Calculated results with some random noise added

Crystal & Case & Functional & Remark & Result \\
\hline
monoclinic HfO2 & first-neighbour pair formed by a single N atom replacing O and Si occupying one Hf site & approximate HSE06 & the host may rearrange around N_O(+3) & pair binding energy at total charge +3 3.1 eV \\
4H-SiC & As_Si-Mg_Si pair & approximate HSE06 & - & binding energy, neutral complex from neutral partners 2.9 eV \\